Machine-learning estimates, not calculations

{"compound": "diamond cubic silicon", "system": "beryllium–silicon complex (Be_{Si}–Si_{i})", "method": "surrogate HSE06 hybrid DFT", "binding energy (positive if they attract) (Fermi level at the conduction band's bottom) [eV]": 1.86}
{"compound": "tetragonal STO", "space_group": "I4/mcm, tetragonal", "system": "carbon–indium complex (C_{O}–In_{Ti})", "method": "ML-estimated HSE06 hybrid DFT", "binding energy (positive if they attract) (C_O(-2) + In_Ti(-1) → C_O–In_Ti(-3)) [eV]": -0.23}
{"compound": "c-boron arsenide", "system": "fluorine–hydrogen complex (F_{i}–H_{i})", "method": "ML-HSE06 hybrid DFT", "binding energy (positive if they attract) (F_i(-1) + H_i(+1) → F_i–H_i(0)) [eV]": 1.5}
{"compound": "wurtzite gallium(III) nitride", "system": "gallium divacancy (V_{Ga}–V_{Ga})", "method": "ML-HSE06 hybrid DFT", "binding energy (positive if they attract) (v_Ga(+1) + v_Ga(+1) → v_Ga–v_Ga(+2)) [eV]": 0.63}
{"compound": "alpha-aluminum oxide", "space_group": "R-3c, rhombohedral", "system": "zirconium–nitrogen complex (Zr_{Al}–N_{i})", "method": "ML-estimated HSE06 hybrid DFT", "binding energy (positive if they attract) (Zr_Al(+1) + N_i(+2) → Zr_Al–N_i(+3)) [eV]": -0.63}
{"compound": "cubic Y2O3", "space_group": "Ia-3", "system": "Mg on Y's site next to Zr on Y's site", "method": "ML-HSE06 hybrid DFT", "binding energy (positive if they attract) (Mg_Y(-1) + Zr_Y(0) → Mg_Y–Zr_Y(-1)) [eV]": 0.15}
{"compound": "CuAu-I ordered InGaAs2", "space_group": "P-4m2", "system": "La on In's site next to N on As's site, an ordered alloy", "method": "estimated HSE06 hybrid DFT", "binding energy (positive if they attract) (La_In(0) + N_As(0) → La_In–N_As(0)) [eV]": 0.56}
{"compound": "MgO", "space_group": "Fm-3m", "system": "Be on Mg's site next to Mn on Mg's site", "method": "ML-HSE06 hybrid DFT", "binding energy (positive if they attract) (Be_Mg(0) + Mn_Mg(+2) → Be_Mg–Mn_Mg(+2)) [eV]": 0.49}
{"compound": "m-hafnia", "system": "fluorine–silicon complex (F_{O}–Si_{O})", "method": "ML-estimated HSE06 hybrid DFT", "binding energy (positive if they attract) (F_O(+1) + Si_O(-1) → F_O–Si_O(0)) [eV]": 0.55}
{"compound": "zinc-blende GaAs", "space_group": "F-43m", "system": "In on Ga's site next to P on As's site", "method": "ML-estimated HSE06 hybrid DFT", "binding energy (positive if they attract) (In_Ga(0) + P_As(0) → In_Ga–P_As(0)) [eV]": 0.07}
{"compound": "rutile stannic oxide", "system": "arsenic–boron complex (As_{Sn}–B_{Sn})", "method": "ML-predicted HSE06 hybrid DFT", "binding energy (positive if they attract) (As_Sn(+1) + B_Sn(-1) → As_Sn–B_Sn(0)) [eV]": 0.63}
{"compound": "bixbyite In2O3", "space_group": "Ia-3", "system": "As on O's site next to interstitial N", "method": "ML-predicted HSE06 hybrid DFT", "binding energy (positive if they attract) (As_O(+5) + N_i(+1) → As_O–N_i(+6)) [eV]": -0.72}